Estimates only: a machine-learned model predicted what each named method would give, and no value below is a calculation or measurement. Some random noise has been added.

For a system consisting of an interstitial Zr atom at the buried interface of gallium (α-gallium)-covered germanium(100) (remark: an idealized interface), the ML-predicted r²SCAN bulk-to-interface transfer energy (dopant energy at the best interface site minus that in the semiconductor) is -2.74 eV.
Property: segregation energy; system: the Ru interstitial at the interface of Y5Ge3 on silicon(100) (remark: an idealized interface); ML-predicted r²SCAN value: -1.7 eV.
Entry for substitutional Se on the Si site at the interface of barium monosilicide on silicon(100) (remark: an idealized interface): ML-predicted r²SCAN interfacial segregation energy = -3.45 eV.
The interface segregation energy for substitutional B on the Ge site at the interface of germanium(111) with an overlayer of osmium (remark: an idealized interface), according to ML-predicted r²SCAN, is -0.7 eV.
The best-site segregation energy (interface minus semiconductor interior) for the molybdenum/silicon(110) heterointerface hosting an extra Ti atom between lattice sites (remark: an idealized interface), according to ML-predicted r²SCAN, is -2.4 eV.
For a single C atom replacing Ge at the buried interface of palladium hydride-covered germanium(110) (remark: an idealized interface), the segregation energy (energy change on moving the dopant from inside the semiconductor to its most stable interface site) expected from ML-predicted r²SCAN is about -0.6 eV.
The ML-predicted r²SCAN result for the interfacial dopant segregation energy of the Zr3Ga2 (relaxed from COD 1522710)/silicon(100) heterointerface hosting the In_Si substitutional defect (remark: an idealized interface) is -1.2 eV.
At the ML-predicted r²SCAN level, the segregation energy (negative when the best interface site is more stable than a site inside the semiconductor) for interstitial Zr at the junction of hafnium digermanide and germanium(100) (remark: an idealized interface) is about -2.3 eV.
The ML-predicted r²SCAN result for the segregation energy per atom (most stable interface position minus a position inside the semiconductor) of one Co atom in an interstitial position in the interfacial region of niobium monoboride (relaxed from COD 1511254)/silicon(100) (remark: an idealized interface) is -2.4 eV.
ML-predicted r²SCAN | Sn on a host lattice site at the boundary between germanium(111) and a film of YPt3 (remark: an idealized interface) | bulk-to-interface transfer energy (dopant energy at the best interface site minus that in the semiconductor) | about -0.42 eV
The short answer is that the ML-predicted r²SCAN solute segregation energy (energy with the dopant at its preferred interface site less that with it in the semiconductor) for Ga on the Si sublattice at the trivanadium silicide (A15)/SiGe(100) interface (remark: an idealized interface) is about -0.56 eV.
When interstitial Mn at the interface between Sc3RuC4 and silicon(110) (remark: an idealized interface) is treated with ML-predicted r²SCAN, the dopant segregation energy (positive if the dopant prefers the semiconductor interior to every interface site) is -1.27 eV.
